Reminder to self: ML-estimated band gap of Zn3FeVO7 = 1.57 eV.

Reminder to self: ML-estimated band gap of Cu1.7Ag0.3ZnSnS4 = 1.53 eV.

Reminder to self: ML-estimated band gap of In0.84Ga0.16P = 1.56 eV.

Reminder to self: ML-estimated band gap of Lu2S2.7Se0.3 = 3.08 eV.

Reminder to self: ML-estimated band gap of Cr2CuH4Se9 = 1.16 eV.

Reminder to self: ML-estimated band gap of AgGaGe0.94Si0.06Se4 = 2.02 eV.

Reminder to self: ML-estimated band gap of Eu2MnSb2 = 0.55 eV.

Reminder to self: ML-estimated band gap of RbAlS2 = 4.51 eV.

Reminder to self: ML-estimated band gap of CuIn0.4Al0.6Se2 = 1.70 eV.

Reminder to self: ML-estimated band gap of Cu0.45Li0.495Ag0.005CrTe2 = 0.04 eV.

Reminder to self: ML-estimated band gap of In1.8Li0.2S3 = 2.07 eV.

Reminder to self: ML-estimated band gap of AlAs0.2P0.8 = 2.32 eV.